# Estimates from a network trained on simulations (not first-principles results)

At the ML model of a dielectric-dependent hybrid + SOC level, YGaO3/KTa0.75Nb0.25O3 on NdGaO3(001) (remark: this method failed a lab check) shows a hole barrier from the first layer into the second of -0.08 eV.

According to an ML model of a dielectric-dependent hybrid + SOC, PbZrO3/CaZr0.75Ti0.25O3 (substrate: Sr0.5Pb0.5ZrO3(001)) (remark: this method failed a lab check) has a hole barrier from the first layer into the second of 1.02 eV.

At the ML model of a dielectric-dependent hybrid + SOC level, β-Al1.25In0.25Ga0.5O3/β-Al0.75Ga1.25O3 (substrate: β-Al1.25In0.5Ga0.25O3(001)) (remark: this method failed a lab check) shows a hole barrier from the first layer into the second of -0.18 eV.

According to an ML model of a dielectric-dependent hybrid + SOC, Ca0.5Pb0.5Zr0.5Hf0.5O3/KTa0.5Nb0.5O3 on SrHfO3(001) (remark: this method failed a lab check) has a hole barrier from the first layer into the second of 0.72 eV.

According to an ML model of a dielectric-dependent hybrid + SOC, Sr0.5Pb0.5ZrO3/Ba0.5Ca0.5SnO3 (substrate: PbZrO3(001)) (remark: this method failed a lab check) has a hole barrier from the first layer into the second of 1.45 eV.

At the ML model of a dielectric-dependent hybrid + SOC level, Ca0.5Pb0.5Hf0.5Ti0.5O3/SrZr0.75Hf0.25O3 (substrate: SrSnO3(001)) (remark: this method failed a lab check) shows a hole barrier from the first layer into the second of 1.62 eV.

At the ML model of a dielectric-dependent hybrid + SOC level, AgNbO3/SrZrO3 on KTaO3(001) (remark: this method failed a lab check) shows a hole barrier from the first layer into the second of 1.23 eV.

According to an ML model of a dielectric-dependent hybrid + SOC, SrTiO3/KSbO3 on SrTiO3(001) (remark: this method failed a lab check) has a hole barrier from the first layer into the second of 0.69 eV.

According to an ML model of a dielectric-dependent hybrid + SOC, LaInO3/Ba0.5Sr0.5Zr0.75Sn0.25O3 (substrate: La0.5Bi0.5In0.5Y0.5O3(001)) (remark: this method failed a lab check) has a hole barrier from the first layer into the second of 0.61 eV.

According to an ML model of a dielectric-dependent hybrid + SOC, SrZr0.75Hf0.25O3/Ba0.5Ca0.5ZrO3 (substrate: BiScO3(001)) (remark: this method failed a lab check) has a hole barrier from the first layer into the second of 0.01 eV.

At the ML model of a dielectric-dependent hybrid + SOC level, SrSn0.75Ge0.25O3/PbHf0.5Ti0.5O3 (substrate: SrTiO3(001)) (remark: this method failed a lab check) shows a hole barrier from the first layer into the second of -1.59 eV.

At the ML model of a dielectric-dependent hybrid + SOC level, BaSn0.5Ge0.5O3/BaTi0.75Ge0.25O3 (substrate: Ba0.5Pb0.5Hf0.25Sn0.75O3(001)) (remark: this method failed a lab check) shows a hole barrier from the first layer into the second of -0.22 eV.

According to an ML model of a dielectric-dependent hybrid + SOC, SrSnO3/YScO3 (substrate: KTaO3(001)) (remark: this method failed a lab check) has a hole barrier from the first layer into the second of -0.84 eV.

At the ML model of a dielectric-dependent hybrid + SOC level, β-Ga2O3/β-Al1.25In0.5Ga0.25O3 (substrate: β-AlGaO3(001)) (remark: this method failed a lab check) shows a hole barrier from the first layer into the second of 0.00 eV.

According to an ML model of a dielectric-dependent hybrid + SOC, β-Al1.25In0.25Ga0.5O3/β-Al0.75In0.25GaO3 (substrate: β-Al0.25Ga1.75O3(−201)) (remark: this method failed a lab check) has a hole barrier from the first layer into the second of -0.17 eV.

According to an ML model of a dielectric-dependent hybrid + SOC, CaSnO3/SrTi0.75Ge0.25O3 (substrate: YSc0.25In0.75O3(001)) (remark: this method failed a lab check) has a hole barrier from the first layer into the second of -1.01 eV.